Learned estimates of DFT results for real and hypothetical materials.

Calculations on BaGa2Ge2 [I4/mmm, no. 139] with ML-r2SCAN meta-GGA yield an electron-phonon resistivity at 300 K of 30 μΩ-cm. With ML-DFT (PBEsol), we obtain for Fe2CoRu6 [R-3m, no. 166] an electron-phonon resistivity at 300 K of 35 μΩ-cm. With ML-r2SCAN meta-GGA, we obtain for NdTaB [P4/nmm, no. 129] an electron-phonon resistivity at 300 K of 45 μΩ-cm. With ML-r2SCAN meta-GGA, we obtain for Sc6Ga26Ru4Pb5 [I-42m, no. 121] an electron-phonon resistivity at 300 K of 83 μΩ-cm. With ML-r2SCAN meta-GGA, we obtain for CaLaSi [Pnma, no. 62] an electron-phonon resistivity at 300 K of 179 μΩ-cm. Calculations on Y7Ga [P-1, no. 2] with ML-r2SCAN meta-GGA yield an electron-phonon resistivity at 300 K of 185 μΩ-cm. With ML-DFT (PBEsol), we obtain for Tb5Sb2As4Se4S [I4/m] an electron-phonon resistivity at 300 K of 28 μΩ-cm. With ML-r2SCAN meta-GGA, we obtain for Ga3PtAu4 [P4/mmm, no. 123] an electron-phonon resistivity at 300 K of 18 μΩ-cm. Calculations on ScNi2B4 [Immm, no. 71] with ML-r2SCAN meta-GGA yield an electron-phonon resistivity at 300 K of 18 μΩ-cm. With ML-DFT (PBEsol), we obtain for Lu2Zr11Nb6Mo4C14 [P-6m2, no. 187] an electron-phonon resistivity at 300 K of 47 μΩ-cm. Calculations on W3C2 [R-3m] with ML-PBEsol + SOC yield an electron-phonon resistivity at 300 K of 20 μΩ-cm. Calculations on TaWTiPd [Pmm2] with ML-r2SCAN meta-GGA yield an electron-phonon resistivity at 300 K of 29 μΩ-cm. Calculations on BaUC3 [Pm-3m, no. 221] with ML-r2SCAN meta-GGA yield an electron-phonon resistivity at 300 K of 46 μΩ-cm. Calculations on Y3Mg3Al2Ni4 [Cm] with ML-PBEsol + SOC yield an electron-phonon resistivity at 300 K of 46 μΩ-cm. Calculations on MoNiN2 [P63/mmc] with ML-r2SCAN meta-GGA yield an electron-phonon resistivity at 300 K of 32 μΩ-cm. Calculations on K9Zr3Cu3Te4 [Cmmm, no. 65] with ML-r2SCAN meta-GGA yield an electron-phonon resistivity at 300 K of 85 μΩ-cm.